Values estimated by a neural network for known or invented materials.

Compound & Theory & Remark & Energy of formation per atom [eV/atom] \\
\hline
amorphous Ga₀.₅Li₀.₃₉Ta₀.₁₁O₀.₇₀₂N₀.₃₄₆ & ML-r2SCAN & a learned potential made the glass & -1.87 \\
amorphous Ge₁₈Si₁₆S₆₆ & ML-r2SCAN+D3 & a learned potential made the glass & -0.44 \\